A fitted model's guesses (not simulated directly).

At the ML-DFT-r2SCAN level, Dy3Ga3Si in Imm2 shows a lowest Drude plasma frequency of 2.35 eV.